Machine-learning estimates for possibly hypothetical materials:

Hf2MnIr (space group P4/mmm, #123) | ML-DFT (r2SCAN) | plasma energy: 3.1 eV
antimony(01-12)/1L α-In2Se3 (octahedral indium down) | ML-r²SCAN+rVV10 with HSE06 band edges (remark: this method failed a lab check) | Schottky barrier to the conduction band: -0.4 eV